Surrogate-model predictions for possibly hypothetical materials (not simulated directly).

ML-r2SCAN+rVV10 run on melt-quenched amorphous Zn₀.₅₂Al₀.₃₈Mg₀.₀₅Ga₀.₀₅O₁.₂₁₅ (remark: a learned potential made the glass) finished: gravimetric density = 4.3 g/cm^3
ML-r²SCAN run on (Nb,W)O_x-inserted amorphous SiO₂/HfO₂ (inserted cations: 75% Nb, 25% W) (remark: a learned potential made the glass; this method failed a lab check; the HfO2 is largely crystalline) finished: ΔVt = -0.23 V
ML-HSE06+SOC run on interface of InₓGa₁₋ₓAs (x = 0.3125) with In₀.₂₅Al₀.₇₅As₀.₁₈₇₅Sb₀.₈₁₂₅, coherently strained to (110)-oriented In₀.₄₂₅Ga₀.₅₇₅As (remark: this method failed a lab check) finished: conduction band offset E_c(In₀.₂₅Al₀.₇₅As₀.₁₈₇₅Sb₀.₈₁₂₅) − E_c(In₀.₃₁₂₅Ga₀.₆₈₇₅As) = 0.7 eV
ML-r2SCAN+rVV10 with HSE06 band edges run on tetragonal CdBeSe₂ in No. 122, antisite Se on the Cd sublattice (remark: further charges may be stable) finished: (0/-1) defect level above the top of the valence band = 1.9 eV
ML-r2SCAN+rVV10 run on triclinic BaLa₂O₄·3H₂O in No. 2 (remark: without LO-TO splitting) finished: ω_max(Γ) = 3775 1/cm
ML-r2SCAN+rVV10 run on Ta(110) (Im-3m)/CuAlTe₂(110) (I-42d) interface (remark: this method failed a lab check) finished: work of separation = 2.3 J m⁻²
ML-r2SCAN+U+rVV10 run on orthorhombic palladium tetrafluoride in No. 64 finished: conduction-band effective mass = 2.5 mₑ
ML-r2SCAN+U+rVV10 run on rhombohedral KTl₂FeCl₆ in No. 148 finished: m_h = 3 mₑ